Calculated results with some random noise added

At the approximate HSE06 hybrid DFT level, interstitial O paired with substitutional Sb in germanium-I shows a binding energy Eb for (Sb(Ge)-O(i))¹⁺ formed from Sb(Ge)¹⁺ + O(i)⁰ (energy released on pairing) of 0.21 eV.
At the approximate HSE06 hybrid DFT level, Zr on Si's site next to interstitial F in alpha-quartz SiO2 in P3221 (remark: Zr_Si–F_i(+1) can rearrange into a lower defect; Zr_Si–F_i can rearrange into a lower defect; the host may rearrange around Zr_Si–F_i(+1); F_i(+1) can rearrange into a lower defect; F_i can rearrange into a lower defect) shows a binding energy Eb for Fermi energy at the valence band edge (energy released on pairing) of 0.87 eV.
According to approximate HSE06 hybrid DFT, substitutional Mg on the Hf site paired with substitutional F on the O site in polar orthorhombic hafnium oxide in Pca21 (remark: the host may rearrange around F_O–Mg_Hf(+2); a lower state of F_O–Mg_Hf(+2) may be missing; the host may rearrange around Mg_Hf(+1)) has a binding energy Eb for (F(O)-Mg(Hf))²⁺ formed from F(O)¹⁺ + Mg(Hf)¹⁺ (energy released on pairing) of 0.36 eV.
According to approximate HSE06 hybrid DFT, substitutional Ta on the Hf site paired with substitutional N on the O site in HZO in Pc (alloy with ordered site occupancy) (remark: some electrons of N_O–Ta_Hf(-4) may be the host's own; some electrons of Ta_Hf(-3) may be the host's own) has a binding energy Eb for (N(O)-Ta(Hf))⁴⁻ formed from N(O)¹⁻ + Ta(Hf)³⁻ (energy released on pairing) of 0.11 eV.
According to approximate HSE06 hybrid DFT, interstitial H paired with substitutional vanadium on the Si site in 4H-silicon carbide has a binding energy Eb for (vanadium(Si)-H(i))⁰ formed from vanadium(Si)¹⁻ + H(i)¹⁺ (energy released on pairing) of 1.47 eV.
According to approximate HSE06 hybrid DFT, Al on Ga's site next to interstitial O in InGaZnO4 in P2/m (an ordered alloy) has a binding energy Eb for (Al(Ga)-O(i))²⁻ formed from Al(Ga)⁰ + O(i)²⁻ (energy released on pairing) of -0.15 eV.
According to approximate HSE06 hybrid DFT, Ca on Ga's site next to N on O's site in β-Ga2O3 in C2/m (remark: Ca_Ga–N_O(+1) has rearranged away from the named sites; the host may rearrange around Ca_Ga–N_O(+1)) has a binding energy Eb for (Ca(Ga)-N(O))¹⁺ formed from Ca(Ga)¹⁻ + N(O)²⁺ (energy released on pairing) of 1.12 eV.
According to approximate HSE06 hybrid DFT, Al on C's site next to interstitial C in C in Fd-3m (remark: Al_C–C_i(+2) has rearranged away from the named sites) has a binding energy Eb for (Al(C)-C(i))²⁺ formed from Al(C)¹⁺ + C(i)¹⁺ (energy released on pairing) of 4.75 eV.